Estimated by a model fitted to DFT

{"formula": "Cmcm LaRh(001) with a Pm3̄m ScPd₃(111) overlayer", "xc": "ML-estimated r2SCAN+rVV10", "interface separation energy [J m-2]": 2.6}